{"compound": "glassy La-Hf-O-N (cation ratio La:Hf = 69:31, N/(N+O) = 0.2)", "method": "ML-r2SCAN+rVV10", "remark": "a learned potential made the glass", "per-atom formation energy [eV per atom]": -3.27}
{"compound": "CaZr2NbTe3O", "space_group": "Imma", "system": "(130) surface", "method": "ML-r2SCAN", "surface formation energy [J m-2]": 0.48}
{"compound": "glassy ZnAlNbOx (Zn:Al:Nb = 44:33:23)", "method": "ML-r2SCAN+rVV10", "remark": "a learned potential made the glass", "Young's modulus of elasticity [GPa]": 102}
{"compound": "LaRuP8F24", "space_group": "Cmm2", "system": "(221) surface", "method": "ML-r2SCAN+rVV10", "surface formation energy [J m-2]": 0.10}
{"compound": "crystalline TaW on amorphous Al2O3", "method": "ML-r2SCAN", "remark": "a learned potential made the glass; this method failed a lab check", "effective gate work function φ_m,eff [eV]": 4.17}
{"compound": "AgGa4Ca", "space_group": "P6/mmm, #191", "method": "ML-r2SCAN", "ω_p [eV]": 6.25}
{"compound": "wurtzite-derived Mg2PN3", "system": "point defect Sc_N", "method": "ML-DD-RSH-CAM", "remark": "further charges may be stable", "(+/0) charge transition level above the VBM [eV]": 3.25}
{"compound": "Li6Zr25ScN16O18", "space_group": "P-6m2, #187", "method": "ML-r2SCAN", "G [GPa]": 83}
{"compound": "NaSc2Te3", "space_group": "P-3m1", "method": "ML-r2SCAN+rVV10", "estimated band gap E_g [eV]": 0.00}
{"compound": "Fe6Cu4Ni5", "space_group": "Cc", "method": "ML-r2SCAN", "estimated band gap E_g [eV]": 0.00}
{"compound": "YAgGe2S6", "space_group": "C2/c, #15", "method": "ML-r2SCAN", "electronic dielectric constant": 6.26}
{"compound": "SrMg4Cu2", "space_group": "P42/mnm, #136", "method": "ML-r2SCAN", "compression modulus [GPa]": 44.5}